Predictions of a model fitted to DFT for real and hypothetical materials (not calculations):

When Y8Mg2Cu5O19 (space group C2/c, no. 15) is calculated with ML-DFT-r2SCAN, the direction-averaged coefficient of linear thermal expansion (CLTE) at 300 K is 9.2 10⁻⁶/K.

We ran ML-r2SCAN, quasi-harmonic to first order on Be2TiO4 (space group Pnnm, no. 58) and found that its average linear CTE at 300 K (r2SCAN) is 8.4 10⁻⁶/K.

We ran ML-r2SCAN, quasi-harmonic to first order on Cu3Sb (space group I4/mmm, no. 139) and found that its average linear CTE at 300 K (r2SCAN) is 24.0 10⁻⁶/K.

When CaCrRhSi2 (space group I-4m2, no. 119) is calculated with ML-r2SCAN, quasi-harmonic to first order, the average linear CTE at 300 K (r2SCAN) is 10.2 10⁻⁶/K.

We ran ML-DFT-r2SCAN on Ti2Pt3 (space group Cmcm, no. 63) and found that its direction-averaged coefficient of linear thermal expansion (CLTE) at 300 K is 10.2 10⁻⁶/K.

We ran ML-r2SCAN, quasi-harmonic to first order on Nb3Sb2Te5 (space group I-43m, no. 217) and found that its average linear CTE at 300 K (r2SCAN) is 8.3 10⁻⁶/K.

When Y3RuIn2 (space group Cmmm, no. 65) is calculated with ML-r2SCAN, quasi-harmonic to first order, the average linear CTE at 300 K (r2SCAN) is 11.8 10⁻⁶/K.

We ran ML-r2SCAN, quasi-harmonic to first order on Ge3As4 (space group P63/m) and found that its average linear CTE at 300 K (r2SCAN) is 7.3 10⁻⁶/K.

When Mg2VRh5B2 (space group P4/mbm, no. 127) is calculated with ML-r2SCAN, quasi-harmonic to first order, the average linear CTE at 300 K (r2SCAN) is 9.0 10⁻⁶/K.

We ran ML-r2SCAN+rVV10, quasi-harmonic to first order on Cs2BeTe2 (space group P4_2/mcm, no. 132) and found that its average linear CTE at 300 K (r2SCAN) is 26.2 10⁻⁶/K.

When CaYPt4 (space group F-43m, no. 216) is calculated with ML-DFT-r2SCAN, the direction-averaged coefficient of linear thermal expansion (CLTE) at 300 K is 10.8 10⁻⁶/K.

We ran ML-r2SCAN, quasi-harmonic to first order on Ba2SrGe3F18 (space group R-3, no. 148) and found that its average linear CTE at 300 K (r2SCAN) is 21.7 10⁻⁶/K.